compound; space group; functional; remark; result
orthorhombic TaAg3Au2 intermetallic; No. 65; ML-DFT-r2SCAN; -; shear modulus 41.4 GPa
InP/GaAs0.8125Sb0.1875 on InP(001); -; ML-HSE06+SOC; this method failed a lab check; hole barrier from the first layer into the second -0.71 eV